These notes report only estimates from a machine-learned model of what the named methods would give, not calculations or measurements. Some random noise has been added.

The short answer is that the estimated r2SCAN bulk-to-interface transfer energy (dopant energy at the best interface site minus that in the semiconductor) for Te on the Si sublattice at the plane of contact between amorphous Al2Hf2O7 and Si(001) (remark: an idealized interface; a learned potential made the glass) is -0.88 eV.
With exchange and correlation described by estimated r2SCAN, the interfacial segregation energy (energy at the preferred interface site, taking the semiconductor interior as zero) for an interface between Nb5Si3 and SiGe(001) containing an extra Pd atom between lattice sites (remark: an idealized interface) is -1.8 eV.
The estimated r2SCAN energy of segregation (dopant at the optimal interface site minus dopant in the semiconductor) for an interface between Sb (arsenic type) and Si(111) containing Sb occupying one Si site (remark: an idealized interface) is about -0.95 eV.
Question: For the RuO2 (rutile type)/Si(001) heterointerface hosting substitutional In (remark: an idealized interface), what is the interface segregation energy (lowest-energy interface site minus semiconductor bulk site) in estimated r2SCAN? Answer: -1.8 eV.
Property: best-site segregation energy; system: Si substituting for Ge at the TaGe2 (CrSi2 type)/Ge(110) interface (remark: an idealized interface); estimated r2SCAN value: about -0.68 eV.
Estimated r2SCAN predicts the interface segregation energy (referenced to the dopant inside the semiconductor, negative if the best interface site attracts it) for the Hf3Si2/Si(001) interface with the Sb-on-Si substitution (remark: an idealized interface) to be -0.86 eV.
At the estimated r2SCAN level, the interfacial segregation energy for one N atom in an interstitial position at the plane of contact between Ni2Si (Co2Si type) and SiGe(001) (remark: an idealized interface) is -1.96 eV.
Entry for an interface between amorphous Al2Hf2O7 and Si(001) containing the Na_i defect (remark: an idealized interface; a learned potential made the glass): estimated r2SCAN segregation energy (best interface site versus semiconductor bulk, negative values favour pile-up) = about -3.5 eV.
Turning to one Au atom in an interstitial position at the boundary between Si(111) and a film of NiGe (MnP type) (remark: an idealized interface), the estimated r2SCAN segregation energy (final minus initial energy as the dopant leaves the semiconductor interior for the best interface site) amounts to -1.9 eV.
For an extra W atom between lattice sites at an interface site in the EuSi2 (ThSi2 type)/Si(001) stack (remark: an idealized interface), we find the estimated r2SCAN interface segregation energy to be -3.3 eV.
Here the energy of segregation (dopant at the optimal interface site minus dopant in the semiconductor) for substitutional As located at the SiGe(001)/ErAs boundary (remark: an idealized interface) is given by estimated r2SCAN as about -1.6 eV.
For one vanadium atom in an interstitial position at the NbN/Si(001) interface (remark: an idealized interface), estimated r2SCAN gives the segregation energy (dopant energy at the best interface site minus that inside the semiconductor) as -2.88 eV.
